Calculated results with some random noise added

Calculations on C on O's site next to Cl on O's site in alpha-Al2O3 (R-3c) with approximate hybrid DFT (HSE06) (remark: the host may rearrange around C_O–Cl_O(+3)) yield a transition level (3+/+) above E_v of 1.51 eV.